Estimates from a network trained on simulations for possibly hypothetical materials (not calculations):

KLaS2 [R-3m, no. 166]
functional: ML-r2SCAN+rVV10 shifted to the HSE06 gap
double refraction for 589 nm light: 0.14

Sr3Ni9Ga4 [P4/mmm]
functional: ML-DFT-r2SCAN
spin polarisation at the Fermi level: -14 %